Estimates, from a fitted model

For each compound: ML-estimated Debye temperature [kelvin]; ML-estimated linear thermal expansion coefficient [10⁻⁶/K]; ML-estimated highest optical phonon frequency [cm⁻¹]
ZnSbS: 250 10.9 310
YRuSi: 340 9.9 350
ZnSe2O6F2: 260 19.5 970
Zr<sub>2.23</sub>Pt<sub>2</sub>Si<sub>0.77</sub>: 280 9.1 360
Ba<sub>0.53</sub>Sr<sub>0.47</sub>Pb<sub>3</sub>: 130 21.6 130
CaZnGe: 340 17.0 240
WSb: 290 8.3 230
LaZnC3 (space group R-3c): 400 10.9 1400